Estimated by a model fitted to DFT

Calculations on Pm-3n Nb3Ge(111) on Pm-3m YMg(100) with ML-r2SCAN+rVV10 yield an ideal work of separation (W<sub>sep</sub>) of 2.8 J/m^2.

With ML-r2SCAN+rVV10, we obtain for Pd(111) on Na<sub>2</sub>O(110) (remark: this method failed a lab check: a work of adhesion's change between two substrates) a separation work of 1.2 J/m^2.

With ML-r2SCAN+rVV10, we obtain for a film of orthorhombic TiSi(210) on tetragonal ZrH<sub>2</sub>(112) an ideal work of separation (W<sub>sep</sub>) of 2.4 J/m^2.

Calculations on P4/mmm FePt(101) on Pnma GeSe(100) with ML-r2SCAN+rVV10 (remark: this method failed a lab check: work of separation) yield an ideal work of separation (W<sub>sep</sub>) of 1.4 J/m^2.

Calculations on a film of orthorhombic Cs<sub>2</sub>S(100) on rhombohedral BaTiF<sub>6</sub>(10-10) with ML-r2SCAN+rVV10 yield an ideal work of separation (W<sub>sep</sub>) of 0.4 J/m^2.

With ML-r2SCAN+rVV10, we obtain for a film of cubic Co<sub>2</sub>MnSi(111) on hexagonal InGaO<sub>3</sub>(0001) (remark: this method failed a lab check: work of separation) an ideal work of separation (W<sub>sep</sub>) of 2.2 J/m^2.

Calculations on a film of cubic Ho<sub>2</sub>O<sub>3</sub>(100) on cubic Rb<sub>2</sub>SnCl<sub>6</sub>(100) with ML-r2SCAN+rVV10 yield an ideal work of separation (W<sub>sep</sub>) of 0.6 J/m^2.

Calculations on a film of cubic BaS(100) on rhombohedral YOF(0001) with ML-r2SCAN+rVV10 yield an ideal work of separation (W<sub>sep</sub>) of 0.4 J/m^2.

With ML-r2SCAN+rVV10, we obtain for a film of orthorhombic SrSi<sub>6</sub>N<sub>8</sub>(100) on tetragonal PbBrF(001) an ideal work of separation (W<sub>sep</sub>) of 0.6 J/m^2.

With ML-r2SCAN+rVV10, we obtain for I41/a BaMoO4(001) on F-43m AlP(111)A an ideal work of separation (W<sub>sep</sub>) of 0.9 J/m^2.

Calculations on Im-3m Ta(100) on Im-3m Fe(110) with ML-r2SCAN+rVV10 yield an ideal work of separation (W<sub>sep</sub>) of 4.5 J/m^2.

With ML-r2SCAN+rVV10, we obtain for P4/mbm YB4(001) on P4/nmm TaMoN(001) an ideal work of separation (W<sub>sep</sub>) of 2.1 J/m^2.

With ML-r2SCAN+rVV10, we obtain for a film of tetragonal Cu<sub>2</sub>ZnGeSe<sub>4</sub>(001) on rhombohedral NaHoS<sub>2</sub>(10-14) an ideal work of separation (W<sub>sep</sub>) of 0.7 J/m^2.

Calculations on a film of hexagonal Zr<sub>5</sub>Si<sub>3</sub>(0001) on cubic CoGa(110) with ML-r2SCAN+rVV10 yield an ideal work of separation (W<sub>sep</sub>) of 3.2 J/m^2.

Calculations on I4/mmm Pa(101) on Pmn21 Cu2MgSiS4(010) with ML-r2SCAN+rVV10 (remark: this method failed a lab check: work of separation) yield an ideal work of separation (W<sub>sep</sub>) of 2 J/m^2.

Calculations on P-3m1 TiSe2(0001) on P4/mcc TaTe4(110) with ML-r2SCAN+rVV10 yield an ideal work of separation (W<sub>sep</sub>) of 0.2 J/m^2.